Surrogate-model predictions

ML-HSE06 gives the Ti_Al-Ni_i pair in α-Al2O3 (space group R-3c) a binding energy (Fermi level at the conduction band's bottom) of 0.66 eV.
surrogate HSE06 gives an O atom occupying a Hf site paired with Sc replacing a Si atom in zircon-type HfSiO4 a neutral binding energy of 2.24 eV.
surrogate HSE06 gives the Na_i defect directly beside the Ag-on-Ce substitution in fluorite CeO2 a charge-conserving binding energy for Ag_Ce(0) + Na_i(+1) → Ag_Ce–Na_i(+1) of 0.69 eV.
ML-estimated HSE06 gives Cd on Al's site next to Y on La's site in rhombohedral LaAlO3 (space group R-3c) a binding energy (positive if they attract) (Fermi level at mid-gap) of 0.11 eV.
estimated HSE06 predicts that interstitial Fe and substitutional O on the C site on neighbouring sites in 4H-SiC (space group P63mc) (remark: shallow levels aren't counted) has a ε(+3/+2) − E_V of 0.38 eV.
ML-estimated HSE06 predicts that a K_i interstitial beside a Si vacancy in beta-Si3N4 (remark: shallow levels aren't counted) has a +1/0 thermodynamic level below the CBM of 5.73 eV.
ML-HSE06 predicts that migration of interstitial Ta in Si (space group Fd-3m) (diamond-cubic, charge +2) has a migration energy of 2.29 eV.
ML-predicted HSE06 gives Ca substituting for W next to the W vacancy in 2H-WSe2 (space group P63/mmc) a Fermi-level-dependent binding energy at the valence band's top of 2.46 eV.
estimated HSE06 predicts that a F atom at an interstitial site next to a K interstitial in monoclinic HfO2 has a Fermi-level-dependent binding energy at mid-gap of 0.68 eV.
surrogate HSE06 predicts that the interstitial Hf atom [+2] in In2O3 (bixbyite) has a migration energy of 1.96 eV.
ML-HSE06 predicts that the nearest-neighbour pair of an interstitial C atom and substitutional O on the C site in diamond has a binding energy for all-neutral constituents of 5.34 eV.
ML-estimated HSE06 predicts that the Al_Cu-Ge_Cu pair in cuprite Cu2O has a binding energy for Al_Cu(0) + Ge_Cu(-1) → Al_Cu–Ge_Cu(-1) of 0.11 eV.